# Approximate values from a learned model for possibly hypothetical materials (not calculations)

bilayer Ge$_{5}$H$_{2}$Te$_{4}$
functional: ML-r²SCAN+rVV10
remark: this method failed a lab check
interlayer separation energy: 0.33 J/m²

bilayer ZrVS$_{4}$
functional: ML-r²SCAN+rVV10
remark: this method failed a lab check
interlayer separation energy: 0.32 J/m²

bilayer Ta2CTe2
functional: ML-r²SCAN+rVV10
remark: this method failed a lab check
interlayer separation energy: 0.38 J/m²

bilayer VTe$_{2}$
functional: ML-r²SCAN+rVV10
remark: this method failed a lab check
interlayer separation energy: 0.36 J/m²

bilayer CrSe2
functional: ML-r²SCAN+rVV10
remark: this method failed a lab check
interlayer separation energy: 0.44 J/m²

bilayer TaPtSe$_{5}$
functional: ML-r²SCAN+rVV10
remark: this method failed a lab check
interlayer separation energy: 0.35 J/m²

bilayer SrMgP$_{2}$Te$_{6}$
functional: ML-r²SCAN+rVV10
remark: this method failed a lab check
interlayer separation energy: 0.26 J/m²

bilayer CoS
functional: ML-r²SCAN+rVV10
remark: this method failed a lab check
interlayer separation energy: 0.41 J/m²

bilayer MnCoTe$_{4}$
functional: ML-r²SCAN+rVV10
remark: this method failed a lab check
interlayer separation energy: 0.51 J/m²

bilayer Te$_{3}$Br$_{8}$
functional: ML-r²SCAN+rVV10
remark: this method failed a lab check
interlayer separation energy: 0.22 J/m²

bilayer AsI$_{3}$
functional: ML-r²SCAN+rVV10
remark: this method failed a lab check
interlayer separation energy: 0.21 J/m²

bilayer LaHCl
functional: ML-r²SCAN+rVV10
remark: this method failed a lab check
interlayer separation energy: 0.25 J/m²

bilayer Sr$_{2}$CuO$_{2}$Br$_{2}$
functional: ML-r²SCAN+rVV10
remark: this method failed a lab check
interlayer separation energy: 0.30 J/m²

bilayer Sn$_{2}$SiAsTe$_{2}$
functional: ML-r²SCAN+rVV10
remark: this method failed a lab check
interlayer separation energy: 0.34 J/m²

bilayer MgGa$_{2}$Se$_{4}$
functional: ML-r²SCAN+rVV10
remark: this method failed a lab check
interlayer separation energy: 0.25 J/m²

bilayer CuClO$_{2}$
functional: ML-r²SCAN+rVV10
remark: this method failed a lab check
interlayer separation energy: 0.32 J/m²

bilayer Fe$_{3}$Te$_{4}$
functional: ML-r²SCAN+rVV10
remark: this method failed a lab check
interlayer separation energy: 0.39 J/m²

bilayer YCI
functional: ML-r²SCAN+rVV10
remark: this method failed a lab check
interlayer separation energy: 0.24 J/m²

bilayer CrGeTe3
functional: ML-r²SCAN+rVV10
remark: this method failed a lab check
interlayer separation energy: 0.29 J/m²

bilayer CaCl$_{2}$O$_{4}$
functional: ML-r²SCAN+rVV10
remark: this method failed a lab check
interlayer separation energy: 0.31 J/m²

bilayer Bi$_{2}$SeS$_{2}$
functional: ML-r²SCAN+rVV10
remark: this method failed a lab check
interlayer separation energy: 0.27 J/m²

bilayer Sb3Se4
functional: ML-r²SCAN+rVV10
remark: this method failed a lab check
interlayer separation energy: 0.33 J/m²

bilayer Nb$_{2}$PdTe$_{6}$
functional: ML-r²SCAN+rVV10
remark: this method failed a lab check
interlayer separation energy: 0.36 J/m²

bilayer YTe2Se
functional: ML-r²SCAN+rVV10
remark: this method failed a lab check
interlayer separation energy: 0.39 J/m²

bilayer Ca$_{3}$Cu$_{2}$O$_{4}$I$_{2}$
functional: ML-r²SCAN+rVV10
remark: this method failed a lab check
interlayer separation energy: 0.28 J/m²

bilayer SbS2
functional: ML-r²SCAN+rVV10
remark: this method failed a lab check
interlayer separation energy: 0.32 J/m²

bilayer LaHS$_{2}$
functional: ML-r²SCAN+rVV10
remark: this method failed a lab check
interlayer separation energy: 0.35 J/m²

bilayer ZrTe
functional: ML-r²SCAN+rVV10
remark: this method failed a lab check
interlayer separation energy: 0.49 J/m²

bilayer PtSe
functional: ML-r²SCAN+rVV10
remark: this method failed a lab check
interlayer separation energy: 0.58 J/m²

bilayer GaNCs$_{3}$F$_{3}$
functional: ML-r²SCAN+rVV10
remark: this method failed a lab check
interlayer separation energy: 0.36 J/m²

bilayer oxygen (group 64)
functional: ML-r²SCAN+rVV10
remark: this method failed a lab check
interlayer separation energy: 0.37 J/m²

bilayer SbCoTe$_{3}$
functional: ML-r²SCAN+rVV10
remark: this method failed a lab check
interlayer separation energy: 0.44 J/m²